1. BaMgSn2AsAu7 (No. 129): ML-r²SCAN estimated E_gap 0.00 eV
2. Zn0.3125Cd0.6875S/Al0.125Ga0.875P heterostructure, pseudomorphic on In0.25Ga0.75As(001): ML-HSE06 + SOC (remark: this method failed a lab check) conduction-band edge of the second layer above that of the first layer 0.30 eV
3. Cs2HgS2 (No. 139), (103) surface plane, from the bulk band edges: ML-HSE ionization energy 4.82 eV
4. Nb (No. 229), dilute-limit P incorporation: ML-r²SCAN heat of solution ΔH_sol from the pure element -1.41 eV